All results below come from a machine-learned surrogate that estimates what the named method would give; none is a calculation or measurement. Some random noise has been added.

Question: For interstitial Ru immediately neighbouring an interstitial Li atom in germanium, what is the neutral binding energy (referenced to the two isolated neutral defects, positive if pairing is favoured) in ML-estimated HSE06? Answer: 0.95 eV.
ML-estimated HSE06 predicts the stepwise interstitial binding energy for the Hf interstitial held at the dopant-decorated vacancy As2V in silicon (remark: all defects neutral) to be 2.5 eV.
Question: For a dopant-vacancy complex of composition In3SV in silicon, what is the total association energy (energy released when the vacancy and all dopants come together, all species neutral) in ML-estimated HSE06? Answer: 7.5 eV.
The short answer is that the ML-estimated HSE06 full dissociation energy (cost of separating the cluster into a vacancy and individual dopants, all neutral) for the SeNV cluster in germanium is 3.89 eV.
Turning to the Co_Si substitutional defect and an interstitial Fe atom in adjacent positions in the Si lattice, the ML-estimated HSE06 binding energy (neutral pair relative to its separate neutral parts, positive if bound) amounts to 1.99 eV.
The table lists the ML-estimated HSE06 interstitial binding energy (relative to the existing neutral cluster and a distant neutral interstitial, positive if bound) for the complex formed when a single H interstitial joins the vacancy-centred Al3V cluster in germanium as 2.2 eV.
